## Ca₂Si₂₂Ag₉Au₇ in Cm, no. 8
ML-DFT-r2SCAN results
resistivity times mean free path along worst axis: 122 ×10⁻¹⁶ Ω m²

## LaPt3Au in P21/m
ML-DFT-r2SCAN results
resistivity times mean free path along worst axis: 28.9 ×10⁻¹⁶ Ω m²

## Sc5Mg5Ag2 in C2/m
ML-DFT-r2SCAN results
resistivity times mean free path along worst axis: 24.2 ×10⁻¹⁶ Ω m²

## Ti6Si3Ni2Pd4 in P-3
ML-DFT-r2SCAN results
resistivity times mean free path along worst axis: 35.7 ×10⁻¹⁶ Ω m²

## Ba-Sr-Sn compound Ba₃SrSn₁₂ in Pmm2, no. 25
ML-DFT-r2SCAN results
resistivity times mean free path along worst axis: 70 ×10⁻¹⁶ Ω m²

## Ti-Au-Ga compound Ti₄Au₂Ga₅ in P2/m, no. 10
ML-DFT-r2SCAN results
resistivity times mean free path along worst axis: 45.9 ×10⁻¹⁶ Ω m²

## Cr-Mn-Ir compound Cr₂MnIr in P4/mmm, no. 123
ML-DFT-r2SCAN results
resistivity times mean free path along worst axis: 13.0 ×10⁻¹⁶ Ω m²

## Nb-Mo-Rh-W compound Nb₂Mo₂₁Rh₃W₁₂ in R3̄m, no. 166
ML-DFT-r2SCAN results
resistivity times mean free path along worst axis: 14.1 ×10⁻¹⁶ Ω m²

## Ca-Mg-Ag compound Ca₃Mg₂Ag₃ in P6₃/mcm, no. 193
ML-DFT-r2SCAN results
resistivity times mean free path along worst axis: 20.8 ×10⁻¹⁶ Ω m²

## BaCu4Zn9 in I4/mcm
ML-DFT-r2SCAN results
resistivity times mean free path along worst axis: 17.9 ×10⁻¹⁶ Ω m²

## Ca2Pd8B in Amm2
ML-DFT-r2SCAN results
resistivity times mean free path along worst axis: 26.5 ×10⁻¹⁶ Ω m²

## Ba2Pd4CuSn3 in P-4m2
ML-DFT-r2SCAN results
resistivity times mean free path along worst axis: 33.3 ×10⁻¹⁶ Ω m²

## Li6MgAl5CoNi7 in P-4m2
ML-DFT-r2SCAN results
resistivity times mean free path along worst axis: 19.1 ×10⁻¹⁶ Ω m²

## Co2MnGa in P21/m
ML-DFT-r2SCAN results
resistivity times mean free path along worst axis: 21.0 ×10⁻¹⁶ Ω m²

## BaIn3Bi in I4mm
ML-r2SCAN+rVV10 results
resistivity times mean free path along worst axis: 47.6 ×10⁻¹⁶ Ω m²

## Ca2IrCuN in P4/mmm
ML-r2SCAN+rVV10 results
resistivity times mean free path along worst axis: 30.4 ×10⁻¹⁶ Ω m²

## La-Ir-Pt compound La₄Ir₂Pt in I4̄2d, no. 122
ML-DFT-r2SCAN results
resistivity times mean free path along worst axis: 92 ×10⁻¹⁶ Ω m²

## Co₃PdAs₄ (cobalt palladium arsenide) in Pm, no. 6
ML-DFT-r2SCAN results
resistivity times mean free path along worst axis: 26.5 ×10⁻¹⁶ Ω m²

## Ca-Ni-In compound Ca₆Ni₂In in Immm, no. 71
ML-DFT-r2SCAN results
resistivity times mean free path along worst axis: 40.8 ×10⁻¹⁶ Ω m²

## AuTl2Bi in Cmcm
ML-DFT-r2SCAN results
resistivity times mean free path along worst axis: 26.3 ×10⁻¹⁶ Ω m²

## Ag-Pd-Pt compound AgPd₃Pt₂ in Cmmm, no. 65
ML-DFT-r2SCAN results
resistivity times mean free path along worst axis: 9.9 ×10⁻¹⁶ Ω m²

## Te₂Pd₃ in Cmcm, no. 63
ML-DFT-r2SCAN results
resistivity times mean free path along worst axis: 21.4 ×10⁻¹⁶ Ω m²

## Sr-Pd-Pt-Sn compound SrPdPtSn₂ in I4̄m2, no. 119
ML-DFT-r2SCAN results
resistivity times mean free path along worst axis: 14.9 ×10⁻¹⁶ Ω m²

## InAu2Ag5 in Pnma
ML-DFT-r2SCAN results
resistivity times mean free path along worst axis: 14.4 ×10⁻¹⁶ Ω m²

## Hf2Rh5GaSi2 in P4/mbm
ML-DFT-r2SCAN results
resistivity times mean free path along worst axis: 55 ×10⁻¹⁶ Ω m²

## Cu-Pt-Al compound Cu₇Pt₂Al₂ in Imm2, no. 44
ML-DFT-r2SCAN results
resistivity times mean free path along worst axis: 16.0 ×10⁻¹⁶ Ω m²

## Pd-Ag-Au compound PdAgAu in C2, no. 5
ML-DFT-r2SCAN results
resistivity times mean free path along worst axis: 14.1 ×10⁻¹⁶ Ω m²

## Zr-Sc-Rh compound Zr₂Sc₂Rh in C2/c, no. 15
ML-DFT-r2SCAN results
resistivity times mean free path along worst axis: 29.8 ×10⁻¹⁶ Ω m²

## La2Au4ZnBa3 in P-4m2
ML-DFT-r2SCAN results
resistivity times mean free path along worst axis: 32.5 ×10⁻¹⁶ Ω m²

## IrGeGa₄ in I4₁/amd, no. 141
ML-DFT-r2SCAN results
resistivity times mean free path along worst axis: 14.8 ×10⁻¹⁶ Ω m²

## V-Cr-Mn compound VCr₃Mn₄ in Pmmm, no. 47
ML-DFT-r2SCAN results
resistivity times mean free path along worst axis: 14.8 ×10⁻¹⁶ Ω m²

## TiW₄Te₈ (titanium tungsten telluride) in P6₃/mmc, no. 194
ML-DFT-r2SCAN results
resistivity times mean free path along worst axis: 179 ×10⁻¹⁶ Ω m²